Predictions of a model fitted to DFT (not first-principles results).

With ML-r2SCAN meta-GGA, we obtain for La3BC3 in Immm, no. 71 a theoretical density of 5.87 g/cm³.
Calculations on ordered Al2Ga2Cu3B3Se7.5S2.5 in P1, no. 1 with ML-r2SCAN+rVV10 yield a theoretical density of 4.75 g/cm³.
With ML-r2SCAN meta-GGA, we obtain for TiCu2Se3 in C2/m, no. 12 a theoretical density of 5.80 g/cm³.
With ML-r2SCAN meta-GGA, we obtain for Ga5Ge2 in C2/m a theoretical density of 5.60 g/cm³.
Calculations on RbBaRhF6 in Imma with ML-r2SCAN meta-GGA yield a theoretical density of 4.59 g/cm³.
Calculations on RuOsZr4Mg2 in P2/c, no. 13 with ML-r2SCAN meta-GGA yield a theoretical density of 7.40 g/cm³.
With ML-r2SCAN meta-GGA, we obtain for Pd3Fe2Mg in Pmmm, no. 47 a theoretical density of 8.68 g/cm³.
Calculations on WTi15Ca16O48 in I4mm, no. 107 with ML-r2SCAN meta-GGA yield a theoretical density of 4.29 g/cm³.
With ML-r2SCAN meta-GGA, we obtain for Au4YGe2 in C2/m, no. 12 a theoretical density of 12.4 g/cm³.
With ML-r2SCAN+U, we obtain for Mn6O11F in P1, no. 1 a theoretical density of 5.04 g/cm³.
With ML-r2SCAN+rVV10, we obtain for RuH2Cl6 in C2/c, no. 15 a theoretical density of 2.71 g/cm³.
With ML-r2SCAN meta-GGA, we obtain for Sb3Ca8 in C2/m, no. 12 a theoretical density of 3.02 g/cm³.